## amorphous Si74B15Zr11 oxide
ML-r2SCAN+rVV10 results
remark: a learned potential made the glass
E-modulus: 58 GPa

## non-crystalline B0.49Ru0.32Co0.19
ML-r²SCAN results
remark: a learned potential made the glass; the modulus is about 15% above a fully relaxed glass's
E-modulus: 215 GPa

## amorphous As7Te57Si36
ML-r2SCAN+rVV10 results
remark: a learned potential made the glass
E-modulus: 19.4 GPa

## non-crystalline Se0.49P0.3Hf0.21
ML-r2SCAN+rVV10 results
remark: a learned potential made the glass
E-modulus: 34.2 GPa

## non-crystalline tellurium titanium oxide (Ti/(Te+Ti) = 0.18)
ML-r2SCAN+rVV10 results
remark: a learned potential made the glass
E-modulus: 50.6 GPa

## non-crystalline silicon barium oxynitride (Si0.85Ba0.15O1.003N0.564)
ML-r2SCAN+rVV10 results
remark: a learned potential made the glass
E-modulus: 97 GPa

## a-Zr0.63B0.37 (density 2.179 g/cm³)
ML-r2SCAN+rVV10 results
remark: a learned potential made the glass
E-modulus: 126 GPa

## a-Mg0.43Nb0.38Zr0.19
ML-r²SCAN results
remark: a learned potential made the glass; the modulus is about 15% above a fully relaxed glass's
E-modulus: 69 GPa